crystal & symmetry & system & method & remark & result \\
\hline
Ce2Tl2AgF14 & P1, No. 1 & - & ML-r²SCAN & - & bulk modulus B_0 44.7 GPa \\
Sr2PbO4 (strontium orthoplumbate) & P21/c, No. 14 & (001) slab & ML-r²SCAN+U+rVV10 & - & IP 4.68 eV \\
Ga12La4P15N & R3m, No. 160 & - & ML-r²SCANh & - & estimated E_gap 1.26 eV \\
V4MoRh5 & P4/mmm, No. 123 & - & ML-r²SCAN & - & formation energy from the elements -0.36 eV per atom \\
Cd(0001)/GeS monolayer contact & - & - & ML-r²SCAN+rVV10 & - & work of adhesion W_adh for rigid separation 0.50 J/m² \\
Cs2Ga3Ni5O10 & P1 & neutral Ga vacancy, Ga-rich & ML-r²SCAN & - & ΔE_f 4.09 eV \\
CaFe2O2(TaO4)2 & C2/m, No. 12 & - & ML-r²SCAN+U & - & hole eff. mass 2.60 m_0 \\
Ni4AlSi & P21/m & (10-3) surface & ML-r²SCAN & - & WF 4.90 eV \\
Fm-3m CaTe(100) on P3221 SiO2(10-11), fit 3 & - & - & ML-r²SCAN+rVV10 with HSE06 band edges & - & VBO (CaTe − SiO2) 3.92 eV \\
YCu4Al2 & I4/mmm, No. 139 & (101) slab & ML-RPBE & - & ΔE_CO* (RPBE) -1.05 eV \\
CaCo2ZnSi2 & P-3m1, No. 164 & - & ML-r²SCAN & - & unscreened plasma frequency 4.29 eV \\
interface between CuZn(110) and β-NaFeO2-structured MgSiN2(010) & - & - & ML-r²SCAN+rVV10 & this method failed a lab check & separation work 1.42 J/m² \\
CaZn2P2 & P-3m1, No. 164 & (10-11) slab & ML-r²SCAN & - & IP 3.99 eV \\
WSi2 contact to α-Ga2O3(0001) & - & - & ML-r²SCAN with HSE06 band edges & this method failed a lab check & φ_Bn 0.61 eV \\
Li14BiSbTe4 & P63/mmc, No. 194 & - & ML-r²SCAN & - & shear modulus of elasticity 22.2 GPa \\
ZrTe2/ZrS3 monolayer contact & - & - & ML-r²SCAN+rVV10 & - & work of adhesion W_adh for rigid separation 0.27 J/m² \\
trigonal Nd2O3(01-11)/trigonal HfS2(0001) interface & - & - & ML-r²SCAN+rVV10 with HSE06 band edges & 4f levels left out & VBO (Nd2O3 − HfS2) 0.35 eV \\
Ca5Zn2Bi5 & C2/m, No. 12 & (001) slab & ML-r²SCAN+rVV10 & - & specific surface energy 0.59 J/m² \\
monoclinic Ga4GeO8(20-1) with a TaN(11-20) (P-6m2) overlayer & - & - & ML-r²SCAN+rVV10 with HSE06 band edges & this method failed a lab check & φ_Bn 0.34 eV \\
a-ZrSiOxNy (Zr:Si = 54:46, O:N = 70:30) & - & - & ML-r²SCAN+rVV10 & a learned potential made the glass & formation energy per atom -2.70 eV per atom \\
monoclinic ScNbO4(010)/cubic MgO(100) interface & - & - & ML-r²SCAN+rVV10 with HSE06 band edges & - & VBO (ScNbO4 − MgO) -0.80 eV \\
a-Hf0.68Nb0.17La0.15O2.01 & - & - & ML-r²SCAN+rVV10 & a learned potential made the glass & ρ 8.06 g/cm³ \\
KTaO3/PbTixGe1−xO3 (x = 0.75) interface, (001) orientation, at the in-plane lattice constant of NdGaO3 & - & - & an ML model of a dielectric-dependent hybrid + SOC & this method failed a lab check & VBO (KTaO3 − PbTi0.75Ge0.25O3) -1.40 eV \\
a-SiLaSrOxNy (Si:La:Sr = 46:27:27, O:N = 92:8) & - & - & an ML model of a learned potential & - & ρ 4.27 g/cm³ \\
Mg2Cr2S5 & P-6m2, No. 187 & (20-21) slab & ML-r²SCAN & - & specific surface energy 0.76 J/m² \\
tetragonal Ba3TiS5(001)/tetragonal HfO2(001) interface & - & - & ML-r²SCAN+rVV10 with HSE06 band edges & - & VBO (Ba3TiS5 − HfO2) 3.48 eV \\
trigonal SrMg2Sb2(0001)/cubic Si(110) interface & - & - & ML-r²SCAN+rVV10 with HSE06 band edges & - & VBO (SrMg2Sb2 − Si) -0.04 eV \\
Si0.75Ge0.25/Si0.9375Ge0.0625 on Ge(001) & - & - & ML-HSE06 + SOC & this method failed a lab check & VBO (Si0.75Ge0.25 − Si0.9375Ge0.0625) 0.08 eV \\
amorphous Al53Si35Sc12 oxide & - & - & ML-HSE & a learned potential made the glass & estimated E_g including tail states 5.58 eV \\
NbS2/PtTe2 monolayer contact & - & - & ML-r²SCAN+rVV10 with HSE06 band edges & this method failed a lab check & φ_Bn 1.03 eV \\
Tb4Si3S12 & P21/c, No. 14 & silicon vacancy defect, growth conditions most conducive to defect formation & ML-r²SCAN with HSE06 band edges & further charges may be stable & formation energy with the Fermi level at midgap 1.78 eV \\
MnB5Rh3O12 & R-3 & - & ML-r²SCAN+U+rVV10 & - & formation energy from the elements -2.01 eV per atom \\